{"compound": "BaPdIrGa2", "space_group": "P4/nmm", "method": "ML-r2SCAN", "minimum unscreened plasma frequency [eV]": 2.91}
{"compound": "Sc5Co4Sn", "space_group": "P4/mmm", "method": "ML-r2SCAN", "minimum unscreened plasma frequency [eV]": 2.27}
{"compound": "Yb6Sc7Ru2Rh12", "space_group": "P2/c", "method": "ML-r2SCAN", "minimum unscreened plasma frequency [eV]": 2.23}
{"compound": "Sr2RhIr3Ga4", "space_group": "P-4m2", "method": "ML-r2SCAN", "minimum unscreened plasma frequency [eV]": 2.38}